Estimates, from a fitted model

ML-estimated transverse sound velocity [km/s]:
MnTeS3: 2.3
BiRuHf: 2.0
InAg1.6625Cu0.0875Sb5.75Se11: 1.6
Ne$_{2}$Ca$_{3}$: 2.4
Sn$_{4}$Sc$_{5}$: 2.8
AsSb$_{4}$Te$_{7}$ [P$\bar{3}$m1]: 1.8
CuGeTe3 [R-3]: 1.6
Eu$_{0.9}$Na$_{0.1}$Mn$_{2}$As$_{2}$: 2.4